Estimates, from a fitted model

This thesis concerns strontium bismuth oxide (Sr4Bi6O13), which has an ML-estimated band gap of 2.6 electron volts.

This thesis concerns FeRb2GeTe4, which has an ML-estimated band gap of 1.2 electron volts.

This thesis concerns sodium potassium fluoride (Na0.8K0.2F), which has an ML-estimated band gap of 11.2 electron volts.

This thesis concerns Ga0.9In0.1As0.113Sb0.887, which has an ML-estimated band gap of 0.61 electron volts.

This thesis concerns Rb2SBr6, which has an ML-estimated band gap of 2.3 electron volts.

This thesis concerns CsBa2SnS4Br, which has an ML-estimated band gap of 3.2 electron volts.

This thesis concerns Sc0.8Y0.2TlSe2, which has an ML-estimated band gap of 1.2 electron volts.

This thesis concerns MnP1.99As0.01O6, which has an ML-estimated band gap of 5.0 electron volts.

This thesis concerns Yb2CdSe0.04S3.96, which has an ML-estimated band gap of 2.4 electron volts.

This thesis concerns Ba3Gd1.8Nd0.2P4S16, which has an ML-estimated band gap of 3.5 electron volts.

This thesis concerns Ca3SnGe3O7, which has an ML-estimated band gap of 3.0 electron volts.